ML-r²SCAN with HSE06 band edges gives a Ga dopant on a Pt site in In2 O5 Pt1 in Cmcm (remark: further charges may be stable) an acceptor ionization energy (0/1-) of 0.74 eV. ML-HSE06 hybrid DFT predicts that Cd on Se's site in CdBeSe2 in Pna21 (remark: further charges may be stable) has an acceptor ionization energy (0/1-) of 2.59 eV. ML-r²SCAN with HSE06 band edges gives Li on Zn's site in Mg2ZnO3 in P-3m1 (remark: further charges may be stable) an acceptor ionization energy (0/1-) of 0.80 eV. ML-r²SCAN with HSE06 band edges gives a Mg vacancy in Ba1 Mg2 O7 Si2 in Pmn2₁ (remark: further charges may be stable) an acceptor ionization energy (0/1-) of 1.68 eV. ML-HSE06 hybrid DFT predicts that antisite Ti on the Zr sublattice in zirconium titanate in P1̄ (remark: further charges may be stable) has an acceptor ionization energy (0/1-) of 3.85 eV. ML-HSE06 hybrid DFT gives a Nb dopant on a Zr site in NZP-type SrZr₄(PO₄)₆ (remark: further charges may be stable) an acceptor ionization energy (0/1-) of 5.01 eV. ML-r²SCAN with HSE06 band edges gives a Mg dopant on an Al site in calcium pentafluoroaluminate in C2/c (remark: further charges may be stable) an acceptor ionization energy (0/1-) of 3.22 eV. ML-HSE06 hybrid DFT predicts that a C dopant on an O site in calcium metasilicate in P2₁/c (remark: further charges may be stable) has an acceptor ionization energy (0/1-) of 3.89 eV. ML-r²SCAN with HSE06 band edges gives Pb on Sr's site in SrGeTeO6 in P312 (remark: further charges may be stable) an acceptor ionization energy (0/1-) of 4.58 eV. ML-r²SCAN+rVV10 with HSE06 band edges predicts that Ba on Ac's site in AcCl3 in P63/m (remark: further charges may be stable) has an acceptor ionization energy (0/1-) of 1.42 eV. ML-HSE06 hybrid DFT gives N on S's site in MgZnS2 in P-4m2 (remark: further charges may be stable) an acceptor ionization energy (0/1-) of 0.90 eV. ML-r²SCAN with HSE06 band edges gives a Ho dopant on a Na site in F14 Ga3 Na5 in P2₁/c (remark: further charges may be stable; 4f levels left out) an acceptor ionization energy (0/1-) of 7.33 eV. ML-DD-RSH-CAM gives a Co dopant on a Zn site in zinc germanium arsenide in I4̄2d (remark: further charges may be stable) an acceptor ionization energy (0/1-) of 0.93 eV. ML-HSE06 hybrid DFT gives a Cu vacancy in Bi1 Cu1 S3 Zn1 in Cm (remark: further charges may be stable) an acceptor ionization energy (0/1-) of 0.03 eV. ML-HSE06 hybrid DFT predicts that interstitial V in Sr3V2O8 in R-3c (remark: further charges may be stable) has an acceptor ionization energy (0/1-) of 4.35 eV. ML-HSE06 hybrid DFT gives a Br dopant on an O site in Al1 N1 O2 Zn2 in Cmc2₁ (remark: further charges may be stable) an acceptor ionization energy (0/1-) of 3.59 eV. ML-HSE06 hybrid DFT gives a vanadium dopant on a Ga site in B1 Ga7 N8 in I4̄ (remark: further charges may be stable) an acceptor ionization energy (0/1-) of 3.43 eV. ML-HSE06 hybrid DFT gives an In dopant on a Si site in S1 Se1 Si1 in C2/m (remark: further charges may be stable) an acceptor ionization energy (0/1-) of 0.87 eV. ML-r²SCAN+rVV10 with HSE06 band edges predicts that a Sn dopant on a Bi site in bismuth oxychloride in P4/nmm (remark: further charges may be stable) has an acceptor ionization energy (0/1-) of 2.01 eV. ML-r²SCAN+rVV10 with HSE06 band edges gives N on Te's site in Zn2TeSe in I-42d (remark: further charges may be stable) an acceptor ionization energy (0/1-) of 0.05 eV. ML-r²SCAN+rVV10 with HSE06 band edges gives a Cl dopant on a S site in antimony thiophosphate in P1̄ (remark: further charges may be stable) an acceptor ionization energy (0/1-) of 1.64 eV. ML-HSE06 hybrid DFT gives antisite Pb on the Se sublattice in lead selenide in Fm3̄m (remark: further charges may be stable) an acceptor ionization energy (0/1-) of 0.46 eV. ML-HSE06 hybrid DFT predicts that a Sn vacancy in O4 Si1 Sn1 in Cmmm (remark: further charges may be stable) has an acceptor ionization energy (0/1-) of 1.67 eV. ML-r²SCAN+rVV10 with HSE06 band edges predicts that a Tm dopant on a Te site in Bi1 Ga1 Te1 in Cm (remark: further charges may be stable; 4f levels left out) has an acceptor ionization energy (0/1-) of 0.65 eV.